compound, symmetry, case, theory, remark, result
Y5SrS4, #87, -, ML-r²SCAN, -, shear modulus μ 40.9 GPa
HgIn2SnP4, #82, temperature: 300, ML-r²SCAN, -, mean κ_lat at 300 K with no phonon–isotope scattering (r2SCAN phonon BTE) 6.3 W/(m·K)
Li4HgAs2, #166, Li_As, ML-HSE, further charges may be stable, (0/-) thermodynamic transition level above the valence band edge 1.05 eV
YSb contact to Cd2SeTe (110), -, -, ML-r²SCAN, -, energy per unit interface area -0.54 J m⁻²
Ni2Y4S7, C2, (001) surface, ML-r²SCAN+rVV10, -, surface energy 0.75 J m⁻²
fcc Pd, -, dilute As solute, ML-r²SCAN, -, enthalpy of dissolution of the solute from its elemental form -0.95 eV
Sc6Ag2In, #71, -, ML-r²SCAN, -, predicted Eg 0.00 eV
InGaP2, I-42d, (110) surface, ML-r²SCAN+rVV10, -, IP 5.52 eV
ZnGa2As2S, #44, -, ML-r²SCAN, -, shear modulus μ 42.2 GPa
K2Sc5Tl3S10, #166, -, ML-r²SCAN, -, r2SCAN high-frequency relative permittivity 6.69
Ru (11-20)–monolayer WSSe (Se side down) interface, -, -, ML-r²SCAN+rVV10 with HSE06 band edges, this method failed a lab check, ΦBn 1.04 eV
Ba0.5Pb0.5Ti0.75Ge0.25O3/KNbO3 heterostructure grown on BiScO3(001), -, -, an ML model of a dielectric-dependent hybrid+SOC, this method failed a lab check, conduction band offset ΔEc (positive if lower in Ba0.5Pb0.5Ti0.75Ge0.25O3) -0.39 eV